Surrogate-model predictions for real and hypothetical materials (not first-principles results).

ML-r2SCAN+rVV10 and r2SCAN run on Na₂InGaTe₂Po₂ (C2) finished: energy harvesting figure of merit in the optimum orientation = 0.8 GPa